Rough figures, taken from calculations and perturbed at random

HfO2, vacancy-mediated S_O (V_O partner) [0], polar orthorhombic by approximate r2SCAN (remark: At the highest saddle the closed shell isn't the lowest electronic state) -> migration barrier (along [1 0 0]) 2.7 eV